Surrogate-model predictions

rutile GeO2, Ca on the Ge site paired with Zn in place of one Ge atom; ML-estimated HSE06; defect-pair binding energy for Ca_Ge(0) + Zn_Ge(0) → Ca_Ge–Zn_Ge(0) 1.42 eV
zinc-blende SiGe in F-43m, nearest-neighbor pair of gallium at a silicon site and beryllium on the silicon site, an ordered alloy; ML-HSE06; binding energy for Be_Si(-2) + Ga_Si(-1) → Be_Si–Ga_Si(-3) -0.62 eV
bixbyite Sc2O3, interstitial carbon beside substitutional silver on the scandium sublattice; ML-predicted HSE06; complex binding energy, Ag_Sc(-2) + C_i(+4) → Ag_Sc–C_i(+2) 3.48 eV
silicon, interstitial F beside interstitial Cr; estimated HSE06; binding energy evaluated at the conduction band's bottom 1.05 eV
quartz (SiO2) in P3221, As-on-Si substitution adjacent to an extra Cr atom between lattice sites; ML-HSE06; stabilization energy of the pair in As_Si(0) + Cr_i(+1) → As_Si–Cr_i(+1) 2.4 eV
baddeleyite-type HfO2, F on O's site next to Fe on Hf's site; ML-estimated HSE06; binding energy (Fermi level at the host's own trapped hole's level) -0.17 eV
HfZrO4 in Pc, Zr interstitial in the first coordination shell of a single Sc atom replacing Zr, an ordered alloy; surrogate HSE06; binding energy in the neutral charge state 4.23 eV
C in Fd-3m, complex of S replacing a C atom and a Li_i interstitial; ML-HSE06; charge-conserving binding energy for S_C(0) + Li_i(+1) → S_C–Li_i(+1) 1.78 eV